Properties predicted by machine learning for real and hypothetical materials (not first-principles results):

We ran ML-HSE06 on Ga-site Si in ordered ScIn0.5Ga0.5TeSe (space group I-42m) (remark: further charges may be stable) and found that its charge-state transition level (+/0) referenced to the VBM is 0.62 eV.

We ran ML-r2SCAN on Hf2Mo2N (space group Fmm2) and found that its estimated band gap is 0.00 eV.